Estimated by a model fitted to DFT

At the ML-estimated r2SCAN+rVV10 level, bcc vanadium(100) on a tetragonal germanium dioxide (100) substrate (remark: this method failed a lab check: work of separation) shows an interfacial work of separation of 5.16 J m-2.
At the ML-estimated r2SCAN+rVV10 level, tetragonal molybdenum disilicide (101) on an orthorhombic distrontium germanide (001) substrate (remark: this method failed a lab check: work of separation) shows an interfacial work of separation of 1.79 J m-2.
At the ML-estimated r2SCAN+rVV10 level, cubic V3Ge(111) on a trigonal nickel ditelluride (0001) substrate shows an interfacial work of separation of 2.95 J m-2.
At the ML-estimated r2SCAN+rVV10 level, P-6m2 WC(10-10) on I-42d MgSiAs2(101) (remark: this method failed a lab check: work of separation) shows an interfacial work of separation of 1.77 J m-2.
According to ML-estimated r2SCAN+rVV10, trigonal tellurium(10-10) on a tetragonal silver indium selenide (110) substrate has an interfacial work of separation of 0.4 J m-2.
At the ML-estimated r2SCAN+rVV10 level, triclinic Te3SeO8(001) on a tetragonal zinc fluoride (100) substrate shows an interfacial work of separation of 0.32 J m-2.
At the ML-estimated r2SCAN+rVV10 level, tetragonal titanium trialuminide (112) on a hexagonal LiPd(10-10) substrate shows an interfacial work of separation of 3.4 J m-2.
At the ML-estimated r2SCAN+rVV10 level, R-3c IrF3(10-14) on P2/c MgWO4(010) shows an interfacial work of separation of 1.72 J m-2.
According to ML-estimated r2SCAN+rVV10, tetragonal tungsten disilicide (001) on a monoclinic Ni3Sn4(001) substrate has an interfacial work of separation of 2.45 J m-2.
According to ML-estimated r2SCAN+rVV10, cubic TiW(110) [bcc (110)] on a rhombohedral KErTe2(10-14) substrate (remark: this method failed a lab check: work of separation) has an interfacial work of separation of 1.52 J m-2.
According to ML-estimated r2SCAN+rVV10, orthorhombic scandium digermanide (010) on a cubic calcium fluoride (110) substrate (remark: this method failed a lab check: work of separation) has an interfacial work of separation of 1.2 J m-2.
According to ML-estimated r2SCAN+rVV10, P63/mmc TaS2(0001) on I4/mmm Sr4P2O(101) (remark: this method failed a lab check: work of separation) has an interfacial work of separation of 1.13 J m-2.
According to ML-estimated r2SCAN+rVV10, α-Pt2Si(101) on a rutile ruthenium dioxide (101) substrate has an interfacial work of separation of 1.43 J m-2.
According to ML-estimated r2SCAN+rVV10, orthorhombic nickel germanide (001) on a tetragonal Ba2OTe(001) substrate (remark: this method failed a lab check: work of separation) has an interfacial work of separation of 0.61 J m-2.
According to ML-estimated r2SCAN+rVV10, bcc sodium(110) on a B2 YAg(110) substrate has an interfacial work of separation of 0.92 J m-2.
At the ML-estimated r2SCAN+rVV10 level, P4/mbm V3B2(110) on Im-3m W(110) shows an interfacial work of separation of 5.67 J m-2.
According to ML-estimated r2SCAN+rVV10, Ta(110) on CeO2(110) (fluorite structure) (remark: this method failed a lab check: a work of adhesion's change between two substrates) has an interfacial work of separation of 3.02 J m-2.
According to ML-estimated r2SCAN+rVV10, orthorhombic hafnium pentatelluride (021) on a hexagonal titanium(0001) substrate has an interfacial work of separation of 2.83 J m-2.
At the ML-estimated r2SCAN+rVV10 level, monoclinic gallium(III) selenide (010) on a monoclinic Cu2SiSe3(010) substrate shows an interfacial work of separation of 1.08 J m-2.
According to ML-estimated r2SCAN+rVV10, rutile ruthenium dioxide (110) on a cubic lead telluride (100) substrate (remark: this method failed a lab check: work of separation) has an interfacial work of separation of 0.91 J m-2.
At the ML-estimated r2SCAN+rVV10 level, Sb(0001) on SrO(110) (rock salt structure) (remark: this method failed a lab check: a work of adhesion's change between two substrates) shows an interfacial work of separation of 0.72 J m-2.
According to ML-estimated r2SCAN+rVV10, tetragonal lead tetrafluoride (001) on a cubic magnesium selenide (100) substrate has an interfacial work of separation of 1.05 J m-2.
At the ML-estimated r2SCAN+rVV10 level, Pm-3m MgAu(100) on P-3m1 CaZn2As2(10-11) (remark: this method failed a lab check: work of separation) shows an interfacial work of separation of 1.11 J m-2.
At the ML-estimated r2SCAN+rVV10 level, cubic cobalt aluminide (100) on a titanium disilicide (111) (Fddd) substrate shows an interfacial work of separation of 5.42 J m-2.